A machine-learned model estimated all of the following values to approximate the stated functional; they are not calculations or measurements. Some random noise has been added.

Going by estimated HSE06, the binding energy (neutral pair relative to its separate neutral parts, positive if bound) for the nearest-neighbour configuration of Na at a site normally held by Zr and a single N interstitial in ZrO2 should be about 3.0 eV.
Applied to the nearest-neighbour pair of substitutional Bi on the P site and an interstitial H atom in InP, estimated HSE06 gives the neutral-state binding energy as 0.29 eV.
If estimated HSE06 is used for a complex of one Li atom in an interstitial position and the Re_In substitutional defect at nearest-neighbour separation in InP (F-43m), the resulting binding energy (cost of moving the two defects far apart, all species neutral) is 0.4 eV.
For a system consisting of an extra Hf atom between lattice sites and a single Cd atom replacing Zn side by side in ZnO (P63mc), the estimated HSE06 neutral-pair binding energy is about 0.7 eV.
Q: What is the estimated HSE06 pair binding energy for an interstitial Hf atom directly beside the Ta_i defect in bulk hexagonal BN (remark: all defects neutral)? A: 2.1 eV.
In the estimated HSE06 description of Zr at an interstitial site next to a single Mo atom replacing Al in wurtzite AlN (remark: all defects neutral), the pair binding energy is about 1.20 eV.
The estimated HSE06 data give the pair binding strength (energy by which the neutral pair lies below its separate neutral constituents) for N on the O sublattice in the first coordination shell of a single Na interstitial in GeO2 (P42/mnm) as 2.6 eV.
The estimated HSE06 value of the pairwise binding energy for the 1NN complex of a single Ru atom replacing Ce with a vacant O site in CeO2 (remark: all defects neutral) is about 0.81 eV.
Within the estimated HSE06 approximation, the defect-pair binding energy for the nearest-neighbour pair of a vacancy left by a missing Mo atom and an adsorbed Au atom in monolayer MoSe2 (remark: all defects neutral) takes the value 2.8 eV.
Estimated HSE06 | Pd at a site normally held by Al and Si substituting for O on neighbouring sites in LaAlO3 | binding energy (separated minus paired, all defects neutral) | 1.7 eV
For a system consisting of a single Mn atom replacing Si and the Re-on-N substitution side by side in orthorhombic Si2N2O, the estimated HSE06 pair dissociation energy (energy needed to split the neutral pair into isolated neutral defects) is 3.0 eV.
[estimated HSE06] The pair stabilization energy (energy saved by combining two neutral defects into a neutral complex) for one Fe atom adsorbed on the sheet next to an extra Fe atom on the monolayer in monolayer WS2 is 1.5 eV.
The estimated HSE06 value of the neutral-state binding energy for an empty O lattice site in the first coordination shell of the Cd-on-Ti substitution in SrTiO3 (I4/mcm) is about 4.84 eV.
Density functional theory with estimated HSE06 puts the pair binding energy (energy of the isolated neutral defects minus that of the neutral pair) for a complex of one C atom in place of a host W atom and a single W vacancy at nearest-neighbour separation in bulk 2H-WS2 at 0.69 eV.
